{"compound": "amorphous silicon potassium sodium oxide (Si0.62K0.26Na0.12O1.43)", "method": "ML-r²SCAN", "remark": "a learned potential made the glass", "static relative permittivity": 5.69}
{"compound": "amorphous In56Al44 oxynitride with 47% N", "method": "ML-r²SCAN", "remark": "a learned potential made the glass", "static relative permittivity": 15.0}
{"compound": "amorphous Al90La10 oxynitride with 17% N", "method": "ML-r²SCAN", "remark": "a learned potential made the glass", "static relative permittivity": 10.8}
{"compound": "a-Al-Y-Si-Sn-O (cation ratio Al:Y:Si:Sn = 81:12:5:2)", "method": "ML-r²SCAN", "remark": "a learned potential made the glass", "static relative permittivity": 9.7}
{"compound": "a-La28.4Al13.4O49.5N8.7", "method": "ML-r²SCAN", "remark": "a learned potential made the glass", "static relative permittivity": 22.2}
{"compound": "amorphous Te60Zr24Sb16 oxide", "method": "ML-r²SCAN", "remark": "a learned potential made the glass", "static relative permittivity": 18.0}
{"compound": "amorphous Hf87Nb13 oxide", "method": "ML-r²SCAN", "remark": "a learned potential made the glass", "static relative permittivity": 19.9}
{"compound": "amorphous Si36Se48S16", "method": "ML-r²SCAN", "remark": "a learned potential made the glass", "static relative permittivity": 5.73}